Estimates, from a fitted model

Columns: ML-estimated direct gap [electronvolts]; ML-estimated fundamental gap [eV]
ZnSiAg2Se4, 2.31 2.36
In0.2Sn0.8S, 1.46 1.25
GeS0.7Se0.3, 1.45 1.45
AlSe, 3.05 2.32
Tl2Al2SeS3, 2.25 2.54
Ca6SiGe2, 0.92 1.11
gallium vanadate, 4.24 3.03
CaTi5O7, 0.83 0.13